# Neural-network predictions for known or invented materials

Calculations on Nb₂IrSe₄ (space group C2/m) with ML-r²SCAN yield an elastic constant (C66) of 56.0 GPa.

With ML-r²SCAN, we obtain for Ca3Mg3In4N8 (space group Pc) an elastic constant (C66) of 57.9 GPa.

Calculations on Tl₅Sc₃ (space group Cmcm) with ML-r²SCAN yield an elastic constant (C66) of 26.0 GPa.

With ML-r²SCAN, we obtain for BeSr₂TeO₆ (space group C2/m) an elastic constant (C66) of 34.7 GPa.

With ML-r2SCAN+rVV10, we obtain for Ba5AlInTe8 (space group C2/m) an elastic constant (C66) of 13.7 GPa.

Calculations on Sn₃Co₃Ti₂ (space group Pmmm) with ML-r²SCAN yield an elastic constant (C66) of 74.0 GPa.

With ML-r²SCAN, we obtain for LaZr₆Zn₅H₆Ru₂ (space group Cmmm) an elastic constant (C66) of 50.9 GPa.

With ML-r2SCAN+rVV10, we obtain for BiOF (space group Cc) an elastic constant (C66) of 31.5 GPa.